Values estimated by a neural network for materials that may not exist (not calculations).

We ran ML-r2SCAN on Ga2 Mg3 P4 in Pbam and found that its shear modulus is 35.5 GPa. We ran ML-r2SCAN+U on As2 Co2 O5 in C2 and found that its electron effective mass is 4.5 m_e. When Fe1 Ge1 Si1 in Cmcm is calculated with ML-r2SCAN, the bulk modulus is 137 GPa. We ran ML-r2SCAN+U on Ni16 O32 Pb1 Sr3 in P$\bar{1}$ and found that its hole mass is 5.6 m_e. We ran ML-HSE06 on MgTiZn in P4/nmm and found that its estimated band gap is 0.00 eV. We ran ML-r2SCAN on a dilute Ge solute in Ni in Im-3m and found that its heat of solution from its element is -0.79 eV. We ran ML-r2SCAN with HSE06 band edges on HfRu on a ZnO(000$\bar{1}$) substrate (remark: this method failed a lab check) and found that its electron barrier is 0.24 eV. We ran ML-r2SCAN+rVV10 on cubic BaZrO$_{3}$(110) with an α-Pt$_{2}$Si(112) overlayer (remark: this method failed a lab check) and found that its work of separation is 1.47 J/m². We ran ML-r2SCAN on PdF2-type MgF$_{2}$ (remark: without LO-TO splitting) and found that its highest zone-center phonon is 488 cm-1. We ran ML-r2SCAN on Ba1 Ni4 Ru6 in P4/m and found that its plasma frequency is 3.20 eV. When monolayer ZrS3 on ZrTe2 is calculated with ML-r2SCAN+rVV10 with HSE06 band edges (remark: this method failed a lab check), the electron barrier is 0.36 eV. We ran ML-r2SCAN+rVV10 on amorphous Ta75Mn25 oxide (remark: a learned potential made the glass) and found that its density is 6.73 g/cm³. We ran ML-r2SCAN+rVV10 on amorphous As15Ge10Se75 (remark: a learned potential made the glass) and found that its Young's modulus is 13.2 GPa. We ran ML-r2SCAN+rVV10 on C$_{18}$H$_{30}$CoN$_{8}$S$_{10}$ in P$\bar{1}$ and found that its electron effective mass is 15.9 m_e. When Na1 Ni4 O15 Sr6 (001) in I4/mmm is calculated with ML-r2SCAN, the work function is 3.94 eV. When Al2 Cl8 Cs1 Tl1 in R$\bar{3}$ is calculated with ML-r2SCAN+rVV10, the hole mass is 7.5 m_e. When Nb6Ta3Sn4C6 in R-3m is calculated with ML-r2SCAN, the formation energy is -0.51 eV/atom. We ran ML-r2SCAN+U on Mn1 O6 Sn2 in Pbcn and found that its shear modulus is 105 GPa. When non-crystalline Ge$_{72}$Sb$_{6}$S$_{22}$ is calculated with ML-r2SCAN+rVV10 (remark: a learned potential made the glass), the Young's modulus is 62 GPa. When Co2 O10 Sc1 Ta1 Ti2 (011) in Pbcm is calculated with ML-r2SCAN, the ionization potential is 5.47 eV. We ran ML-RPBE on Ni3 Pd2 Pt1 ($\bar{1}$12) in P$\bar{1}$ and found that its adsorption energy of N by RPBE is 0.23 eV. We ran ML-r2SCAN+rVV10 on amorphous In19Si4Se77 (remark: a learned potential made the glass) and found that its Young's modulus is 20.6 GPa. When non-crystalline Sr$_{27}$Sb$_{23}$Te$_{10}$Se$_{40}$ is calculated with ML-r2SCAN with HSE06's shift (remark: a learned potential made the glass; this method failed a lab check), the estimated Tauc gap is 1.55 eV. We ran ML-HSEsol on Cl6 Na2 Np1 in P4$_{2}$/mnm and found that its estimated band gap is 3.48 eV.